Q: What does ML-r²SCAN+rVV10 give for H15Os2RuC17Cl7O6 (P-1)?
A: The hole density-of-states effective mass is 12.4 m_0.

Task: estimate the ML-r²SCAN+rVV10 result for Cu1 Mn1 Na1 Te2 (P3m1).
Answer: hole density-of-states effective mass 1.63 m_0

Task: estimate the ML-r²SCAN+U result for Sr2LaMoO6 (C2/m).
Answer: hole density-of-states effective mass 9.2 m_0

Task: estimate the ML-r²SCAN+rVV10 result for C6H6CdN8S4 (C2/c).
Answer: hole density-of-states effective mass 9.4 m_0

Task: estimate the ML-r²SCAN+U result for MnFe2Ta2(AsO4)6 (R-3).
Answer: hole density-of-states effective mass 9.7 m_0

Q: What does ML-r²SCAN+rVV10 give for C9H6Cu3O9 (P21/m)?
A: The hole density-of-states effective mass is 7.9 m_0.

Task: estimate the ML-r²SCAN+U result for La2Gd9Ti2Mn6O28 (C2).
Answer: hole density-of-states effective mass 2.74 m_0

Q: What does ML-r²SCAN+rVV10 give for In2 Mg1 S2 Se2 (R-3m)?
A: The hole density-of-states effective mass is 7.8 m_0.

Task: estimate the ML-r²SCAN+rVV10 result for K3ScS3 (P4/mbm).
Answer: hole density-of-states effective mass 4.5 m_0

Q: What does ML-r²SCAN+rVV10 give for Br13 Cl3 I5 Lu3 Sr6 (Imm2)?
A: The hole density-of-states effective mass is 2.99 m_0.

Q: What does ML-r²SCAN+rVV10 give for Ba1 S10 Ti2 (P21212)?
A: The hole density-of-states effective mass is 3.07 m_0.

Task: estimate the ML-r²SCAN result for FrCs3Ca4Sc4F24 (P21).
Answer: hole density-of-states effective mass 20.3 m_0